Calculated results with some random noise added

ferroelectric orthorhombic HfO₂, substitutional strontium on the hafnium site paired with substitutional tantalum on the hafnium site by approximate hybrid DFT (HSE06) (remark: the host may rearrange around Sr_Hf–Ta_Hf(+2); the host may rearrange around Sr_Hf–Ta_Hf(+1)) -> transition level below conduction band (+2/+1) 4.94 eV